Within ML-r2SCAN meta-GGA, amorphous Zr49Hf44Al7 oxynitride with 10% N (remark: a learned potential made the glass) is found to have an εs of 22.1.

amorphous Si61Al24Ba15 oxide was studied in ML-r2SCAN meta-GGA (remark: a learned potential made the glass), where its εs equals 6.40.

amorphous Cr48Si43B9 oxide was studied in ML-r2SCAN meta-GGA (remark: a learned potential made the glass), where its εs equals 6.81.

Within ML-r2SCAN meta-GGA, amorphous niobium-zinc-sulfur (32 at.% Nb, 7 at.% Zn and 61 at.% S) (remark: a learned potential made the glass) is found to have an εs of 17.2.

amorphous molybdenum-silicon-carbon-hydrogen (15 at.% Mo, 52 at.% Si, 16 at.% C and 17 at.% H, 2.240 g/cm3) was studied in ML-r2SCAN meta-GGA (remark: a learned potential made the glass), where its εs equals 15.1.

Within ML-r2SCAN meta-GGA, amorphous Hf-Zr-Mg-O (cation ratio Hf:Zr:Mg = 49:30:21) (remark: a learned potential made the glass) is found to have an εs of 19.6.

Within ML-r2SCAN meta-GGA, amorphous W67B33 oxynitride with 5% N (remark: a learned potential made the glass) is found to have an εs of 9.3.

amorphous Al53Hf23Ba14Ti10 oxide was studied in ML-r2SCAN meta-GGA (remark: a learned potential made the glass), where its εs equals 12.5.

amorphous Si-Ca-P-B-O (cation ratio Si:Ca:P:B = 52:27:13:8) was studied in ML-r2SCAN meta-GGA (remark: a learned potential made the glass), where its εs equals 6.18.

amorphous Ga17Ge4Te3Ag76 was studied in ML-r2SCAN meta-GGA (remark: a learned potential made the glass), where its εs equals 18.9.

amorphous Si27.1Nb9.5O34.2N29.2 was studied in ML-r2SCAN meta-GGA (remark: a learned potential made the glass), where its εs equals 9.8.

Within ML-r2SCAN meta-GGA, amorphous magnesium-antimony-tellurium (18 at.% Mg, 33 at.% Sb and 49 at.% Te) (remark: a learned potential made the glass) is found to have an εs of 29.8.

Within ML-r2SCAN meta-GGA, amorphous Sn-Zr-Ga-O (cation ratio Sn:Zr:Ga = 71:18:11) (remark: a learned potential made the glass) is found to have an εs of 15.4.

Within ML-r2SCAN meta-GGA, amorphous sodium-antimony-selenium (20 at.% Na, 21 at.% Sb and 59 at.% Se) (remark: a learned potential made the glass) is found to have an εs of 18.9.

Within ML-r2SCAN meta-GGA, amorphous Mo56La44 oxynitride with 23% N (remark: a learned potential made the glass) is found to have an εs of 20.4.

amorphous tin-arsenic-tellurium (33 at.% Sn, 45 at.% As and 22 at.% Te) was studied in ML-r2SCAN meta-GGA (remark: a learned potential made the glass), where its εs equals 33.2.

amorphous Sn44Zr35Hf21 oxynitride with 19% N was studied in ML-r2SCAN meta-GGA (remark: a learned potential made the glass), where its εs equals 21.4.

amorphous Ta-La-O (cation ratio Ta:La = 72:28) was studied in ML-r2SCAN meta-GGA (remark: a learned potential made the glass), where its εs equals 19.8.

Within ML-r2SCAN meta-GGA, amorphous Al-Mg-Si-O (cation ratio Al:Mg:Si = 47:40:13) (remark: a learned potential made the glass) is found to have an εs of 8.3.

Within ML-r2SCAN meta-GGA, amorphous Al66Ti34 oxide (remark: a learned potential made the glass) is found to have an εs of 14.1.

amorphous IGTO (Ga:In:Sn = 57:33:10) was studied in ML-r2SCAN meta-GGA (remark: a learned potential made the glass), where its εs equals 13.5.

Within ML-r2SCAN meta-GGA, amorphous In-Nb-Zr-Si-O (cation ratio In:Nb:Zr:Si = 43:28:21:8) (remark: a learned potential made the glass) is found to have an εs of 18.4.

amorphous silicon-oxygen (89 at.% Si and 11 at.% O, 1.651 g/cm3) was studied in ML-r2SCAN meta-GGA (remark: a learned potential made the glass), where its εs equals 10.6.

amorphous Ta-B-Al-Hf-O (cation ratio Ta:B:Al:Hf = 39:29:18:14) was studied in ML-r2SCAN meta-GGA (remark: a learned potential made the glass), where its εs equals 11.3.